Learned estimates of DFT results for possibly hypothetical materials (not calculations):

Calculations on interstitial H in GaO (R3m) with ML-r²SCAN+rVV10, against HSE06's band edges yield a depth ΔE of the deepest defect level from the closer of Ec and Ev of 0.69 eV.